Estimates for ideal, clean interfaces

At the estimated r2SCAN+rVV10 level, Fd-3m Si (110) on a P-4m2 HgCdTe2 (100) [zincblende (110)] substrate shows a work of separation of 1.5 J/m². At the estimated r2SCAN+rVV10 level, Fd-3m LaPt2 (100) on a P4/mmm FePt (101) substrate shows a work of separation of 2.9 J/m². At the estimated r2SCAN+rVV10 level, I4/mmm HfH2 (101) on a P3_121 GeO2 (10-10) substrate (remark: this method failed a lab check: work of separation) shows a work of separation of 3.1 J/m². At the estimated r2SCAN+rVV10 level, Fd-3m YIr2 (100) on a Pnma HfSi (210) substrate shows a work of separation of 3.8 J/m². At the estimated r2SCAN+rVV10 level, Pnma Co2Si (001) on an Im-3m W (100) substrate shows a work of separation of 5.3 J/m². According to estimated r2SCAN+rVV10, P-3m1 Ta2C(10-10) on C2/m Ta2Te3(20-1) has a work of separation of 1.8 J/m². At the estimated r2SCAN+rVV10 level, Cmcm YSi(010) on P42/mnm Ti2N(110) shows a work of separation of 2 J/m². At the estimated r2SCAN+rVV10 level, Fm-3m TaN(100) on Cmme Pb2OClF(010) (remark: this method failed a lab check: work of separation) shows a work of separation of 0.6 J/m². At the estimated r2SCAN+rVV10 level, P6_3/mmc PtSn (10-10) on an I-42d AgAlS2 (110) substrate (remark: this method failed a lab check: work of separation) shows a work of separation of 0.8 J/m². According to estimated r2SCAN+rVV10, Cmcm NiB(111) on Pnna BiNbO4(110) (remark: this method failed a lab check: work of separation) has a work of separation of 1.3 J/m². According to estimated r2SCAN+rVV10, Cmcm ZrSi2(001) on P-3m1 Tm2O2S(0001) (remark: this method failed a lab check: work of separation) has a work of separation of 1.6 J/m². According to estimated r2SCAN+rVV10, I-43m Pd16S7 (110) on an Im-3m Fe (110) substrate has a work of separation of 3.4 J/m².